Calculated results with some random noise added

We ran approximate HSE06 on a complex of the Sb_Si substitutional defect and one N atom in an interstitial position at nearest-neighbour separation in silicon and found that its Fermi-level-dependent binding energy at the valence band's top is 0.12 eV.